Within ML-HSE06 hybrid DFT, monoclinic Ac2CrO6 in C2/c is found to have a predicted band gap of 3.15 eV.